* BeAl2Te4 (P4/nbm), Cu_Be: ML-r²SCAN+rVV10 with HSE06 band edges (remark: further charges may be stable) transition level above valence band (+1/0) 0.06 eV
* La0.5Y0.5ScO3/La0.5Y0.5Al0.75Sc0.25O3 on KNbO3(001): an ML model of a dielectric-dependent hybrid+SOC (remark: this method failed a lab check) hole barrier from the first layer into the second 0.04 eV
* rhombohedral Ba3W2O9(11-20)/cubic Cu3TaTe4(110) stack: ML-r²SCAN+rVV10 with HSE06 band edges valence offset (film less substrate) -2.31 eV
* Ca2MnTe3 (Pnma): ML-r²SCAN energy of formation -1.42 eV per atom